Machine-learning estimates, not calculations

| Formula | Space group | System | Method | Remark | Ε(+2/+1) − E_V [eV] |
|---|---|---|---|---|---|
| HfZrO4 | Pc | Sr substituting for Hf paired with the As-on-Zr substitution at nearest-neighbour distance, an ordered alloy | surrogate HSE06 | shallow levels aren't counted | 0.5 |